Provenance: each value below was estimated by a machine-learned model emulating the named method, and none was calculated or measured. Some random noise has been added.

The ML-estimated r²SCAN number for the relaxed adhesion energy (work per area to split the interface, minimized over which surface keeps the impurity) of the Nb(110)/Ru-terminated RuSi(111) boundary decorated with magnesium at a dose of 1.4e15 cm^-2 (remark: not checked against measurements) is about 2.24 J/m2.
The table lists the ML-estimated HSE pair binding energy (positive = bound) for neutral pair from neutral constituents for a complex of a Sc substitutional on In and a Cr substitutional on In in bixbyite indium sesquioxide as -0.27 eV.
For the binding energy of the complex (neutral defects, energy cost of separating the pair) of the beryllium-vacancy pair (Be_W–V_Se) in 2H-WSe2, ML-estimated HSE yields about 1.9 eV.
We consider a vacancy with three Ge on neighbouring lattice sites in silicon-I after capturing interstitial iron, for which the ML-estimated HSE interstitial trapping energy (energy before capture minus energy after, neutral charge states throughout) is 3.05 eV.
The ML-estimated HSE prediction for the neutral-state binding energy of monolayer MoSe2 with the arsenic-on-Se substitution sitting right next to the Bi_Mo substitutional defect is about 0.5 eV.
Checked the ML-estimated r²SCAN relaxed film-substrate work of separation for a film of In(101) on TaSi2(11-21) with carbon at a dose of 6.9e14 cm^-2 at the interface (remark: not checked against measurements) and got 1.3 J/m2.
The predicted pair binding energy for neutral pair from neutral constituents (positive if bound) for Ga on Sn's site next to interstitial Nb in alpha-SnO (P4/nmm), using ML-estimated HSE, is 1.6 eV.
Evaluating the total neutral-cluster binding energy for the NBi2V complex in α-germanium with ML-estimated HSE gives 5.0 eV.
What does ML-estimated r2SCAN+rVV10 give for the film-substrate work of separation (including relaxation, with the impurity remaining on the surface where it is more stable) of W(110) in contact with TiSi-terminated Ti5Si3(10-11) across an interface containing magnesium at a dose of 5.7e14 cm^-2 (remark: this method has passed no lab check, and failed one on pairs that react)? 2.8 J/m2.
Modelling Ir(111) in contact with Ta2O5(110) across an interface containing oxygen at a coverage of 2/3 ML (remark: not checked against measurements) with ML-estimated r²SCAN, one finds that the work of separation is 0.17 J/m2.
Within the ML-estimated r²SCAN approximation, the dopant segregation energy (best interface site relative to the semiconductor interior, negative if the interface is preferred) for the Ti3Ga/Si(111) interface with one bismuth atom in place of a host Si atom (remark: an idealized interface) takes the value about -1.5 eV.
With the ML-estimated r²SCAN functional, the segregation energy per atom (most stable interface position minus a position inside the semiconductor) for the boron-on-Si substitution located at the Si(001)/Hf2Pd boundary (remark: an idealized interface) works out to -0.9 eV.
What does ML-estimated r²SCAN give for the relaxed separation work (lower of the values for leaving the impurity on the film or on the substrate) of Ir(111) on YF3(111) with 1.3e15 atoms/cm² of chlorine trapped beneath the film (remark: not checked against measurements)? 0.4 J/m2.
[ML-estimated r²SCAN] The best-site segregation energy (interface minus semiconductor interior) for one vanadium atom in an interstitial position where Ta5B6 meets Si(110) (remark: an idealized interface) is about -1.64 eV.
The short answer is that the ML-estimated r²SCAN relaxed work of separation for Os(0001) in contact with rutile-structured GeO2(110) across an interface containing 7.0 carbon atoms per square nanometre (remark: not checked against measurements) is 1.1 J/m2.
With exchange and correlation described by ML-estimated HSE, the E_bind for neutral defects (> 0 is attractive) for the Ba-Zn pair (Ba_Ge–Zn_Ge) in α-Ge is 1.5 eV.
As for an interface holding 0.89 ML of carbon between Ag(001) and V2C(110) (remark: not checked against measurements), the film-substrate work of separation (including relaxation, with the impurity remaining on the surface where it is more stable) with ML-estimated r²SCAN comes out at 0.44 J/m2.
